Output of a DFT surrogate for materials that may not exist

We ran ML-r²SCAN+rVV10 on the V (110)–Ta$_2$Si (101) (CuAl2 type) interface (remark: this method failed a lab check) and found that its wetting angle is 49 degrees.
When Ni(001) on VB(101) (CrB structure) is calculated with ML-r²SCAN+rVV10 (remark: this method failed a lab check), the wetting angle is 48 degrees.
When the Pt (111)–ZrC (110) (rock salt type) interface is calculated with ML-r²SCAN+rVV10 (remark: this method failed a lab check), the wetting angle is 1 degrees.
We ran ML-r²SCAN+rVV10 on the Cu (111)–WB (112) (α-MoB type) interface (remark: this method failed a lab check) and found that its wetting angle is 25 degrees.
We ran ML-r²SCAN+rVV10 on the W (110)–AlN (11$\bar{2}$0) (wurtzite type) interface (remark: this method failed a lab check) and found that its wetting angle is 109 degrees.
We ran ML-r²SCAN+rVV10 on Ag(111) on B-ended Ta2B(001) (CuAl2 structure) (remark: this method failed a lab check) and found that its wetting angle is 1 degrees.
When the Au (001)–C-terminated W$_2$C (110) (ζ-Fe2N type) interface is calculated with ML-r²SCAN+rVV10 (remark: this method failed a lab check), the wetting angle is 47 degrees.
When the Ru (0001)–C-terminated Ti$_3$AlC (111) (antiperovskite type) interface is calculated with ML-r²SCAN+rVV10 (remark: this method failed a lab check), the wetting angle is 51 degrees.
When the Sb (0001)–NiSi (210) (MnP type) interface is calculated with ML-r²SCAN+rVV10 (remark: this method failed a lab check), the wetting angle is 0 degrees.
We ran ML-r²SCAN+rVV10 on the Ag (111)–SrO-terminated SrTiO$_3$ (001) (cubic perovskite type) interface (remark: this method failed a lab check) and found that its wetting angle is 116 degrees.
When the Cd (0001)–YVO$_4$ (110) (zircon type) interface is calculated with ML-r²SCAN+rVV10 (remark: this method failed a lab check), the wetting angle is 94 degrees.
When Re(0001) on YAlO3(001) (orthorhombic perovskite structure) is calculated with ML-r²SCAN+rVV10 (remark: this method failed a lab check), the wetting angle is 119 degrees.
When the Pt$_3$Sn (111)–ZrO$_2$ (100) (polar orthorhombic hafnia structure) interface is calculated with ML-r²SCAN+rVV10 (remark: this method failed a lab check), the wetting angle is 114 degrees.
We ran ML-r²SCAN+rVV10 on the Ag (001)–Ti-terminated TiB$_2$ (0001) (aluminium diboride type) interface (remark: this method failed a lab check) and found that its wetting angle is 0 degrees.
We ran ML-r²SCAN+rVV10 on the NiAl (110)–ZnAl$_2$O$_4$ (001) (spinel type) interface (remark: this method failed a lab check) and found that its wetting angle is 122 degrees.
When W(110) on VSi2(0001) (C40 structure) is calculated with ML-r²SCAN+rVV10 (remark: this method failed a lab check), the wetting angle is 72 degrees.
We ran ML-r²SCAN+rVV10 on the Cd (0001)–SrF$_2$ (110) (fluorite type) interface (remark: this method failed a lab check) and found that its wetting angle is 96 degrees.
When the Cr (110)–TiSi (001) (FeB type) interface is calculated with ML-r²SCAN+rVV10 (remark: this method failed a lab check), the wetting angle is 82 degrees.
When the Pt (111)–WSi$_2$ (110) (molybdenum disilicide type) interface is calculated with ML-r²SCAN+rVV10 (remark: this method failed a lab check), the wetting angle is 0 degrees.
When the Sr (001)–IrO$_2$ (101) (rutile type) interface is calculated with ML-r²SCAN+rVV10 (remark: this method failed a lab check), the wetting angle is 0 degrees.
We ran ML-r²SCAN+rVV10 on the Mg (0001)–W$_2$C (111) (ζ-Fe2N type) interface (remark: this method failed a lab check) and found that its wetting angle is 0 degrees.
We ran ML-r²SCAN+rVV10 on Ir(111) on SrSnO3(001) (orthorhombic perovskite structure) (remark: this method failed a lab check) and found that its wetting angle is 112 degrees.
We ran ML-r²SCAN+rVV10 on the Cd (0001)–MgB-terminated MgB$_2$ (10$\bar{1}$4) (aluminium diboride type) interface (remark: this method failed a lab check) and found that its wetting angle is 0 degrees.
When the CuAu (101)–WO$_3$ ($\bar{1}$01) (monoclinic tungsten trioxide type) interface is calculated with ML-r²SCAN+rVV10 (remark: this method failed a lab check), the wetting angle is 126 degrees.